{"formula": "MAX-phase Ti₂GaN (0001)/tetragonal TbPO₄ (100)", "xc": "ML-r2SCAN+rVV10 with HSE06 band edges", "remark": "this method failed a lab check; 4f levels left out", "barrier height ΦBn [eV]": 2.68}
{"formula": "AlF₃", "sg": "Pm3̄m", "xc": "ML-HSE06", "predicted band gap Eg [eV]": 10.00}
{"formula": "In₃₆MnTe₁₈Se₁₇", "sg": "P1̄", "xc": "ML-DD-RSH-CAM with spin-orbit coupling", "predicted band gap Eg [eV]": 1.06}
{"formula": "interface of CaSnO₃ with LaY₀.₅Al₀.₅O₃ (substrate: BaHf₀.₂₅Ti₀.₇₅O₃(001))", "xc": "an ML model of a dielectric-dependent hybrid + spin-orbit coupling", "remark": "this method failed a lab check", "conduction-band offset (LaAl₀.₅Y₀.₅O₃ minus CaSnO₃) [eV]": 2.76}
{"formula": "Rh₄In₄Sc₄Mg₃", "sg": "P4/mmm", "case": "(001) slab", "xc": "ML-r2SCAN", "specific surface energy [J/m^2]": 0.74}
{"formula": "P42/mnm TiO2(110) on I4/mmm Rb2CaH4(001)", "xc": "ML-r2SCAN+rVV10 with HSE06 band edges", "valence-band offset (TiO₂ minus Rb₂CaH₄) [eV]": -2.00}
{"formula": "Cs₂CdCr₄O₁₄·2H₂O", "sg": "P1̄", "xc": "ML-r2SCAN", "mh* [m_0]": 16.4}
{"formula": "Pb (111)/berlinite-type GaPO₄ (011̄2) interface", "xc": "ML-r2SCAN+rVV10 with HSE06 band edges", "barrier height ΦBn [eV]": 2.36}